Estimates for ideal, clean interfaces

Formula; Functional; Remark; Work of separation [J/m²]
I4/m Nb5Se4(100) on Fm-3m CeO2(111); ML-predicted r2SCAN+rVV10; this method failed a lab check: work of separation; 0.8
CaCN2(01-12) [R-3m]/CsBr(110) [Pm-3m] interface; ML-predicted r2SCAN+rVV10; -; 0.3
NiS(11-20) [R3m]/CuAlTe2(110) [I-42d] interface; ML-predicted r2SCAN+rVV10; this method failed a lab check: work of separation; 0.7
BaPd(010) [Cmcm]/InSb(110) [F-43m] interface; ML-predicted r2SCAN+rVV10; this method failed a lab check: work of separation; 1.1